Surrogate-model predictions

{"formula": "Co(100) (Fm-3m) on top of PaAs2(001) (P4/nmm)", "xc": "surrogate r2SCAN+rVV10", "work of separation per unit area [J/m2]": 3}
{"formula": "Pm-3m VTc(100) on R-3m TlSbTe2(11-20)", "xc": "surrogate r2SCAN+rVV10", "remark": "this method failed a lab check: work of separation", "work of separation per unit area [J/m2]": 2.5}
{"formula": "Ni3Se2(10-11) (R32) on top of NbFeSb(100) (F-43m)", "xc": "surrogate r2SCAN+rVV10", "remark": "this method failed a lab check: work of separation", "work of separation per unit area [J/m2]": 2.1}
{"formula": "Cr3C2(001) (Pnma) on top of MgGeN2(010) (Pna21)", "xc": "surrogate r2SCAN+rVV10", "remark": "this method failed a lab check: work of separation", "work of separation per unit area [J/m2]": 3.1}
{"formula": "Pb(100) (Fm-3m) on top of La(100) (Fm-3m)", "xc": "surrogate r2SCAN+rVV10", "work of separation per unit area [J/m2]": 1.8}
{"formula": "B(10-11) (R-3m) on top of CdSe(0001)A (P63mc)", "xc": "surrogate r2SCAN+rVV10", "work of separation per unit area [J/m2]": 1.7}
{"formula": "Pt2Si(101) (I4/mmm) on top of TiSi(210) (Pnma)", "xc": "surrogate r2SCAN+rVV10", "work of separation per unit area [J/m2]": 2.7}
{"formula": "P-3m1 Mg3Nb6O11(01-12) on P3m1 CuScS2(11-20)", "xc": "surrogate r2SCAN+rVV10", "work of separation per unit area [J/m2]": 1.6}
{"formula": "CrO2(110) (P42/mnm) on top of SnTe(110) (Fm-3m)", "xc": "surrogate r2SCAN+rVV10", "remark": "this method failed a lab check: work of separation", "work of separation per unit area [J/m2]": 1}
{"formula": "Mo3Ge(100) (Pm-3n) on top of Ba2HfS4(001) (I4/mmm)", "xc": "surrogate r2SCAN+rVV10", "remark": "this method failed a lab check: work of separation", "work of separation per unit area [J/m2]": 1.6}
{"formula": "CaSe(100) (Fm-3m) on top of ZnAl2Te4(100) (I-4)", "xc": "surrogate r2SCAN+rVV10", "work of separation per unit area [J/m2]": 0.2}
{"formula": "Fm-3m YH2(110) on Fm-3m Li3Sb(110)", "xc": "surrogate r2SCAN+rVV10", "remark": "this method failed a lab check: work of separation", "work of separation per unit area [J/m2]": 1.1}
{"formula": "TeO3(01-12) (R-3c) on top of GaF3(01-12) (R-3c)", "xc": "surrogate r2SCAN+rVV10", "work of separation per unit area [J/m2]": 2.3}
{"formula": "W(110) (Im-3m) on top of Y2O3(110) (Ia-3)", "xc": "surrogate r2SCAN+rVV10", "remark": "this method failed a lab check: work of separation", "work of separation per unit area [J/m2]": 1.6}
{"formula": "P63/mcm Ta5N6(0001) on Pm-3m YbHg(100)", "xc": "surrogate r2SCAN+rVV10", "work of separation per unit area [J/m2]": 2.3}
{"formula": "TiAl(101) bonded to orthorhombic perovskite-type SrSnO3(001)", "xc": "surrogate r2SCAN+rVV10", "remark": "this method failed a lab check: a work of adhesion's change between two substrates", "interface separation energy [J/m2]": 3.4}
{"formula": "ZnGa2Se4(100) (I-4) on top of Li2O(111) (Fm-3m)", "xc": "surrogate r2SCAN+rVV10", "work of separation per unit area [J/m2]": 0.2}
{"formula": "Nb2Se9(001) (P-1) on top of AlInP2(112) (P-4m2) [zincblende (110)]", "xc": "surrogate r2SCAN+rVV10", "work of separation per unit area [J/m2]": 0.4}
{"formula": "Sr(001) bonded to CuAl2-type Ta2Si(101)", "xc": "surrogate r2SCAN+rVV10", "remark": "this method has passed no lab check, and failed one on pairs that react", "interface separation energy [J/m2]": 1.6}
{"formula": "P213 RhSi(110) on Fm-3m Co2FeSi(110)", "xc": "surrogate r2SCAN+rVV10", "work of separation per unit area [J/m2]": 3.7}
{"formula": "FeRh(100) (Pm-3m) on top of Ba5Sb4(100) (Cmce)", "xc": "surrogate r2SCAN+rVV10", "remark": "this method failed a lab check: work of separation", "work of separation per unit area [J/m2]": 1.9}
{"formula": "Pm-3m HoRh(111) on P4/mmm PdHg(110)", "xc": "surrogate r2SCAN+rVV10", "work of separation per unit area [J/m2]": 2.6}
{"formula": "Ca(111) on HfGeO4(112) (scheelite structure)", "xc": "surrogate r2SCAN+rVV10", "remark": "this method failed a lab check: a work of adhesion's change between two substrates", "interface separation energy [J/m2]": 2.7}
{"formula": "Ta2Ni(211) (I4/mcm) on top of NbAs2(20-1) (C2/m)", "xc": "surrogate r2SCAN+rVV10", "work of separation per unit area [J/m2]": 3.6}